Machine-learning estimates, not calculations

Be (0001)/Sn-ended Ti2SnC (0001) interface | estimated r2SCAN+rVV10 (remark: this method has passed no lab check, and failed one on pairs that react) | ideal work of separation: 1.6 J m⁻²
CoGa (110) [Pm-3m]/BaZrO3 (100) [Pm-3m] interface | estimated r2SCAN+rVV10 (remark: this method failed a lab check: work of separation) | ideal work of separation: 1.4 J m⁻²
NbPd3 (001) [I4/mmm]/Cr5B3 (101) [I4/mcm] interface | estimated r2SCAN+rVV10 | ideal work of separation: 5.4 J m⁻²
Fm-3m ZrN(100) on P6/mmm ScB2(10-11) | estimated r2SCAN+rVV10 | ideal work of separation: 2 J m⁻²
YPt2 (111) [Fd-3m]/NbPd3 (112) [I4/mmm] interface | estimated r2SCAN+rVV10 | ideal work of separation: 3.8 J m⁻²
Bi (0001) [R-3m]/B6P (0001) [R-3m] interface | estimated r2SCAN+rVV10 (remark: this method failed a lab check: work of separation) | ideal work of separation: 1.5 J m⁻²
W2C (010) [Pbcn]/Ti (0001) [P6_3/mmc] interface | estimated r2SCAN+rVV10 | ideal work of separation: 5.6 J m⁻²
CuAl (001) [C2/m]/AuSn4 (001) [Ccce] interface | estimated r2SCAN+rVV10 | ideal work of separation: 1.9 J m⁻²